Machine-learning estimates, not calculations

crystal & space group & case & theory & result \\
\hline
SiC & - & Ti on interstitial sites in the +4 charge state, 4H & surrogate r2SCAN & migration enthalpy 2.43 eV \\
HfO2 & Pca21 & B on Hf's site next to a vacancy of Hf & estimated HSE06 & pair binding energy (B_Hf(0) + v_Hf(0) → B_Hf–v_Hf(0)) 1.37 eV \\
silicon & - & beryllium atom at an interstitial site paired with a F_i interstitial & surrogate HSE06 & fixed-charge binding energy (q = +1) 1.23 eV \\
corundum (Al2O3) & - & Mg_Al-Ta_Al pair & surrogate HSE06 & defect-pair binding energy for Mg_Al(-1) + Ta_Al(-1) → Mg_Al–Ta_Al(-2) -0.23 eV \\